* Mg8H5Ru4I15 in P4/nmm, no. 129: ML-r2SCAN birefringence Δn 0.16
* NaAl2AgTe4 in I-4, no. 82: ML-r²SCAN and r²SCAN+rVV10 birefringence Δn 0.04
* NaSrCrCl6 in P21/c: ML-HSE06 birefringence Δn 0.02
* MnY2O4 in Fd-3m, no. 227: ML-PBE0, of the electrons alone, at long wavelengths birefringence Δn 0.00